Note: every value here is a machine-learned estimate of the named method's result; none was calculated or measured. Some random noise has been added.

Surrogate r2SCAN | the Se-on-Si substitution at the interface that SiGe(110) forms with Mg (remark: an idealized interface) | solute segregation energy (energy with the dopant at its preferred interface site less that with it in the semiconductor) | about -2.16 eV
With surrogate r2SCAN+rVV10, the relaxed separation work (lower of the values for leaving the impurity on the film or on the substrate) for V(110)/Ti5Si3(10-10) (Mn5Si3 structure) with H at a dose of 5.3e14 cm^-2 between film and substrate (remark: this method has passed no lab check, and failed one on pairs that react) is about 4.7 J/m².
If you need the relaxed work of separation (impurity left on the energetically preferred surface) for the Au(111)-on-SrMoO4(001) (scheelite structure) interface carrying Ti at 13.8 atoms per nm² (remark: this method failed a lab check: a work of adhesion's change between two substrates), surrogate r2SCAN+rVV10 gives 3.4 J/m².
Note on the Au(001)/ReB2(10-10) (rhenium diboride structure) stack with 10.8 atoms of S per square nanometre between the layers (remark: not checked against measurements): work of separation after relaxation with surrogate r2SCAN is 0.46 J/m2.
In the surrogate r2SCAN description of the Zr2Ag (relaxed from COD 1509570)/Si(001) interface with one Ti atom in an interstitial position (remark: an idealized interface), the segregation energy (minimum dopant energy over interface sites minus its energy within the semiconductor) is -1.8 eV.
Next is interstitial F at the interface between amorphous HfO1.22N0.52 and SiGe(001) (remark: an idealized interface; a learned potential made the glass), where surrogate r2SCAN puts the segregation energy (final minus initial energy as the dopant leaves the semiconductor interior for the best interface site) at -2.30 eV.
Evaluating the relaxed film-substrate work of separation for Nb(110) on YB-ended YB2(11-21) (aluminium diboride structure) with 4.2 atoms of Cl per square nanometre trapped beneath the film (remark: this method has passed no lab check, and failed one on pairs that react) with surrogate r2SCAN+rVV10 gives 2.2 J/m².
For a system consisting of one Nb atom in an interstitial position at an interface site in the NbH2 (relaxed from COD 9009022)/Si(110) stack (remark: an idealized interface), the surrogate r2SCAN interfacial segregation energy (energy at the preferred interface site, taking the semiconductor interior as zero) is about -2.39 eV.
For substitutional Ba on the Ti site and Si at a site normally held by O on neighbouring sites in anatase TiO2 (remark: all defects neutral), the pairwise binding energy at the surrogate HSE06 level of theory is 3.06 eV.
If surrogate HSE06 is used for germanium containing a single Ti interstitial attached to a vacancy decorated with four As on adjacent substitutional sites, the resulting interstitial detachment energy (cost of moving the added interstitial far from the cluster, all species neutral) is 2.1 eV.
In surrogate HSE06, the defect-pair binding energy associated with Ge occupying one Si site and substitutional Sb side by side in Si (Fd-3m) (remark: all defects neutral) is about -0.08 eV.
Next is a pair of adjacent defects in silicon comprising a single Ag interstitial and one Be atom in place of a host Si atom (remark: all defects neutral), where surrogate HSE06 puts the pairwise binding energy at 1.9 eV.
The short answer is that the surrogate r2SCAN interface segregation energy for one N atom in an interstitial position at the boundary between Si(111) and a film of ErS (relaxed from COD 1527342) (remark: an idealized interface) is -2.05 eV.
For the complex formed when an interstitial Al atom joins the NV complex in silicon, the sequential binding energy (energy with which the preformed neutral cluster holds one further neutral interstitial) expected from surrogate HSE06 is about 5.4 eV.
Next is substitutional Bi on the Hf site and an empty Hf lattice site side by side in HfSiO4 (I41/amd), where surrogate HSE06 puts the pairing energy (isolated neutral defects minus neutral pair, positive if bound) at 4.4 eV.
In surrogate r2SCAN, the interface segregation energy (lowest-energy interface site minus semiconductor bulk site) associated with the S-on-Ge substitution at the plane of contact between La and Ge(110) (remark: an idealized interface) is about -3.8 eV.
For an interstitial Ni atom and one S atom in place of a host As atom side by side in zinc-blende AlAs, the neutral-state binding energy expected from surrogate HSE06 is 0.4 eV.
Our surrogate r2SCAN+rVV10 estimate of the relaxed separation energy per unit area for the Mo(110)/Na2O(111) (antifluorite structure) interface with F at a coverage of 0.60 ML (remark: this method failed a lab check: a work of adhesion's change between two substrates) is about 0.62 J/m².
